Surrogate-model predictions

{"compound": "Pd2Ge(11-21) on Ag2SO4(001)", "method": "ML-r2SCAN+rVV10", "remark": "this method failed a lab check: work of separation", "work of separation W_sep [J m⁻²]": 1.15}
{"compound": "BiTi8O7(010) on LiPb(01-12)", "method": "ML-r2SCAN+rVV10", "work of separation W_sep [J m⁻²]": 0.88}
{"compound": "interface between TiAl(101) and Al-ended Ti2AlC(0001)", "method": "ML-r2SCAN+rVV10", "remark": "this method has passed no lab check, and failed one on pairs that react", "work of separation W_sep [J m⁻²]": 3.08}
{"compound": "P4/nmm LaCuOS(101) on P63/mmc CaIn2P2(10-12)", "method": "ML-r2SCAN+rVV10", "work of separation W_sep [J m⁻²]": 1.54}
{"compound": "Cu(110) on Zn2SnO4(100) [spinel (110)]", "method": "ML-r2SCAN+rVV10", "remark": "this method failed a lab check: work of separation", "work of separation W_sep [J m⁻²]": 1.8}
{"compound": "Co2MnSn(100) on LaMg2(110)", "method": "ML-r2SCAN+rVV10", "work of separation W_sep [J m⁻²]": 3.16}
{"compound": "Co(0001) on NiSi(210) (MnP structure)", "method": "ML-r2SCAN+rVV10", "remark": "this method has passed no lab check, and failed one on pairs that react", "work of separation W_sep [J m⁻²]": 3.54}
{"compound": "Sr3SnO(110) on Cu2SiS3(010)", "method": "ML-r2SCAN+rVV10", "remark": "this method failed a lab check: work of separation", "work of separation W_sep [J m⁻²]": 1.49}
{"compound": "Tb(0001) on La2GeI2(0001)", "method": "ML-r2SCAN+rVV10", "remark": "this method failed a lab check: work of separation", "work of separation W_sep [J m⁻²]": 0.69}
{"compound": "Im-3m Cs(110) on P3121 AlPO4(0001)", "method": "ML-r2SCAN+rVV10", "remark": "this method failed a lab check: work of separation", "work of separation W_sep [J m⁻²]": 1.2}
{"compound": "RbN3(001) on PbS(110)", "method": "ML-r2SCAN+rVV10", "work of separation W_sep [J m⁻²]": 0.4}
{"compound": "P42/mnm FeGa3(001) on Fm-3m CaS(100)", "method": "ML-r2SCAN+rVV10", "work of separation W_sep [J m⁻²]": 0.56}
{"compound": "Pm-3m YbIn(111) on P63/mmc Tm(0001)", "method": "ML-r2SCAN+rVV10", "work of separation W_sep [J m⁻²]": 2.41}
{"compound": "P63/mmc Lu(10-10) on Cmme Pb2OClF(010)", "method": "ML-r2SCAN+rVV10", "remark": "this method failed a lab check: work of separation", "work of separation W_sep [J m⁻²]": 1.32}
{"compound": "HfN(100) on V3Si(110)", "method": "ML-r2SCAN+rVV10", "work of separation W_sep [J m⁻²]": 3.5}
{"compound": "SmSI(0001) on NdOCl(001)", "method": "ML-r2SCAN+rVV10", "work of separation W_sep [J m⁻²]": 0.22}
{"compound": "LiTl(110) on Nb6C5(11-1)", "method": "ML-r2SCAN+rVV10", "work of separation W_sep [J m⁻²]": 2.02}
{"compound": "Ru2B3(10-12) on ZnSnAs2(101)", "method": "ML-r2SCAN+rVV10", "remark": "this method failed a lab check: work of separation", "work of separation W_sep [J m⁻²]": 2}
{"compound": "body-centered cubic W(110) on Ru5Si3(100)", "method": "ML-r2SCAN+rVV10", "work of separation W_sep [J m⁻²]": 5.43}
{"compound": "Fd-3m LaMg2(110) on Imma BaAg2(112)", "method": "ML-r2SCAN+rVV10", "work of separation W_sep [J m⁻²]": 1.47}
{"compound": "Cu(100) on In2Ge2O7(110)", "method": "ML-r2SCAN+rVV10", "remark": "this method failed a lab check: work of separation", "work of separation W_sep [J m⁻²]": 1.51}
{"compound": "Pbam Bi2Al4O9(100) on Fd-3m ZnGa2O4(110)", "method": "ML-r2SCAN+rVV10", "work of separation W_sep [J m⁻²]": 1.24}
{"compound": "CuAl(001) on Fe(111)", "method": "ML-r2SCAN+rVV10", "work of separation W_sep [J m⁻²]": 3.52}
{"compound": "R-3m Bi2Te2S(0001) on P42/mnm SnO2(101)", "method": "ML-r2SCAN+rVV10", "work of separation W_sep [J m⁻²]": 0.38}
{"compound": "P63/mcm Zr5Ge3(0001) on Fm-3m Pd(110)", "method": "ML-r2SCAN+rVV10", "work of separation W_sep [J m⁻²]": 5.19}
{"compound": "interface between Hf(0001) and Ti-ended Ti5Si3(0001)", "method": "ML-r2SCAN+rVV10", "remark": "this method has passed no lab check, and failed one on pairs that react", "work of separation W_sep [J m⁻²]": 3.3}
{"compound": "P6/mmm YCu5(10-10) on Fm-3m Au(110)", "method": "ML-r2SCAN+rVV10", "work of separation W_sep [J m⁻²]": 3.33}
{"compound": "SrBi2O4(100) on Cu2ZnSiS4(010)", "method": "ML-r2SCAN+rVV10", "work of separation W_sep [J m⁻²]": 0.35}
{"compound": "interface between Li(110) and CoSi(110)", "method": "ML-r2SCAN+rVV10", "remark": "this method has passed no lab check, and failed one on pairs that react", "work of separation W_sep [J m⁻²]": 2.25}
{"compound": "TmIn3(100) on TbAs(100)", "method": "ML-r2SCAN+rVV10", "work of separation W_sep [J m⁻²]": 1.4}
{"compound": "interface between Ni(111) and PdSi(111)", "method": "ML-r2SCAN+rVV10", "remark": "this method has passed no lab check, and failed one on pairs that react", "work of separation W_sep [J m⁻²]": 3.61}
{"compound": "Nb3Au(110) on polar orthorhombic ZrO2(100)", "method": "ML-r2SCAN+rVV10", "remark": "this method failed a lab check: work of separation", "work of separation W_sep [J m⁻²]": 2.58}